# ML estimates for real and hypothetical materials

thallium(III) fluoride (101)/RbTmS2(10-14) by ML-r²SCAN+rVV10 (remark: this method failed a lab check) -> work of separation 1.5 J/m²